Calculated results with some random noise added

crystal	symmetry	system	theory	remark	result
α-quartz SiO2	-	first-neighbour pair formed by a single Ge atom replacing Si and the O monovacancy	approximate HSE06	-	transition level for 0/-1 relative to the VBM 7.38 eV
monoclinic ZrO2	-	one Nb atom in place of a host Zr atom as a nearest neighbour of substitutional Sr on the Zr site	approximate HSE06	-	E(-1/-2) − E_VBM 4.02 eV
HfZrO4	Pc	first-neighbour pair formed by C occupying one O site and substitutional W on the Hf site, an ordered alloy	approximate HSE06	some electrons of C_O–W_Hf(-4) may be the host's own; some electrons of C_O–W_Hf(-5) may be the host's own	-4/-5 ionization level above the VBM 5.14 eV
α-Al2O3	-	complex of substitutional C on the Al sublattice and C in place of one Al atom	approximate HSE06	the host may rearrange around C_Al–C_Al(0); C_Al–C_Al(0) may not be converged	thermodynamic charge transition level (+2/0) from the valence band 2.75 eV
cubic diamond (C)	-	H at an interstitial site directly beside Si occupying one C site	approximate HSE06	Si_C–H_i(0) is lower with its parts further apart	energy of the +1/0 transition above the valence band top 1.99 eV
β-Ga2O3	C2/m	S on the O sublattice as a nearest neighbour of the In_Ga substitutional defect	approximate HSE06	In_Ga–S_O(+4) may not be converged	location of ε(+4/+2) above the valence band edge 1.46 eV
cubic BN	-	B vacancy next to a missing N atom	approximate HSE06	-	ε(+1/0) referenced to the valence band edge 1.71 eV
hexagonal La2O3	-	Si substituting for La paired with Sr at a La site	approximate HSE06	the host may rearrange around Si_La–Sr_La(+2)	location of ε(+2/+1) above the valence band edge 0.44 eV
2H-AlN	-	Ge on Al's site next to Hf on Al's site	approximate HSE06	-	+2/0 thermodynamic level (from VBM) 3.61 eV
quartz-type GeO2	-	interstitial H atom in the first coordination shell of P occupying one Ge site	approximate HSE06	the host may rearrange around P_Ge–H_i(0)	ε(+2/0) above the valence band maximum 4.07 eV
silicon	-	S on Si's site next to a vacancy of Si	approximate HSE06	-	transition level above valence band (0/-1) 0.99 eV
4H-SiC	-	complex of Ge replacing a Si atom and Sc replacing a Si atom	approximate HSE06	-	transition level above valence band (0/-1) 0.43 eV
wurtzite GaN	-	Al on Ga's site next to Cd on Ga's site	approximate HSE06	-	thermodynamic 0/-1 level above the valence band 0.35 eV
bixbyite In2O3	-	F interstitial beside a Zr_In substitution	approximate HSE06	-	transition level above valence band (+1/0) 0.82 eV
InGaZnO4	P2/m	Li_Zn-W_In pair, an ordered alloy	approximate HSE06	-	E(+2/+1) − E_VBM 2.36 eV
monoclinic HfO2	P21/c	tin replacing a hafnium atom paired with interstitial fluorine	approximate HSE06	Sn_Hf–F_i(+1) can rearrange into a lower defect; Sn_Hf–F_i(+1) is lower with its parts further apart; Sn_Hf–F_i can rearrange into a lower defect	transition level for +1/0 relative to the VBM 1.11 eV